hexagonal BaAl(ScO3)F2 (P-62c, hexagonal) / an ML model of an optimally tuned hybrid with spin-orbit coupling / predicted band gap 8.59 eV
triclinic Li3CuB3O7 (P-1, triclinic) / ML-r2SCAN meta-GGA / mean electron mass 24.4 m_e